{"formula": "Ca4Si3Ge4N12", "sg": "R-3m", "xc": "ML-DFT-r2SCAN", "vibrational Helmholtz energy A_vib at 200 K [meV atom⁻¹]": 76}
{"formula": "W3Pd4CrZn4O24", "sg": "Pca2_1", "xc": "ML-r2SCAN+U", "vibrational Helmholtz energy A_vib at 200 K [meV atom⁻¹]": 61}
{"formula": "lanthanum iron silicide (LaFeSi)", "sg": "Pnma", "xc": "ML-DFT-r2SCAN", "vibrational Helmholtz energy A_vib at 200 K [meV atom⁻¹]": 8}
{"formula": "SnAg3CuCa3Sb", "sg": "R32", "xc": "ML-DFT-r2SCAN", "vibrational Helmholtz energy A_vib at 200 K [meV atom⁻¹]": -14}
{"formula": "ordered Mg1.5Zn1.5Al7", "sg": "C2/m", "xc": "ML-DFT-r2SCAN", "vibrational Helmholtz energy A_vib at 200 K [meV atom⁻¹]": 18}
{"formula": "potassium palladium zirconium fluoride (KPdZrF7)", "sg": "Pnna", "xc": "ML-DFT-r2SCAN", "vibrational Helmholtz energy A_vib at 200 K [meV atom⁻¹]": 28}
{"formula": "tantalum manganese cobalt germanide (TaMnCoGe)", "sg": "F-43m", "xc": "ML-DFT-r2SCAN", "vibrational Helmholtz energy A_vib at 200 K [meV atom⁻¹]": 18}
{"formula": "V3Ga", "sg": "Pm-3n", "xc": "ML-DFT-r2SCAN", "vibrational Helmholtz energy A_vib at 200 K [meV atom⁻¹]": 21}